Approximate values: calculated results with some random noise added.

For Ga in place of Ge or Si at the interface of Ge on Si(001) (1.69×10¹⁴ per cm²), the approximate HSE06 segregation energy (from the interior of Ge) is about 0.08 eV.
When the In0.5Al0.5As/In0.5Ga0.5As(001) heterojunction with an interfacial Te_As defect (0.72·10¹⁴ at./cm²) is treated with approximate r2SCAN, the segregation energy (from the interior of In0.5Al0.5As) is -0.28 eV.
Evaluating the segregation energy (from the interior of In0.25Ga0.75As) for the In0.25Ga0.75As/GaAs(001) heterojunction with an interfacial Sb_As defect (1.56·10¹⁴ at./cm²) with approximate r2SCAN gives -0.08 eV.
At the approximate r2SCAN level, the segregation energy (from the interior of GaAs) for scandium sitting on gallium or indium sites where the In0.25Ga0.75As layer meets the underlying GaAs(001) (1.56·10¹⁴ at./cm²) is about -0.33 eV.
Going by approximate r2SCAN, the segregation energy (from the interior of AlAs) for Sn in place of Al or Ga at the interface of AlAs on GaAs(001) (1.56×10¹⁴ per cm²) should be about 0.1 eV.
In the case of cadmium sitting on gallium or indium sites where the In0.25Ga0.75N layer meets the underlying GaN(0001) (2.85·10¹⁴ at./cm²) (remark: a nearly equal site gives another shift), the segregation energy (from the interior of In0.25Ga0.75N) from approximate r2SCAN is about 0.04 eV.
The short answer is that the approximate HSE06 segregation energy (from the interior of Si) for interstitial Br at the Si0.75Ge0.25/Si(001) interface (1.69·10¹⁴ at./cm²) (remark: the alloy is an ordered stand-in) is about -0.19 eV.
For reference, the approximate HSE06 segregation energy (from the interior of Si) for substitutional Zn on Ge or Si sites at the Si0.5Ge0.5/Si(001) interface (1.69·10¹⁴ at./cm²) (remark: the alloy is an ordered stand-in) is about -0.5 eV.
